Estimates for ideal, clean interfaces

Q: What does ML-estimated r2SCAN+rVV10 give for monoclinic SrBi₂O₄(100) grown on cubic Cs₂TeCl₆(110)?
A: The W_sep is 0.2 J/m².